Rough figures, taken from calculations and perturbed at random

At the approximate r2SCAN level, migration of the Be interstitial in HfO₂ in No. 14 (monoclinic, q = +2) shows a migration barrier along [0 0 1] of 0.82 eV.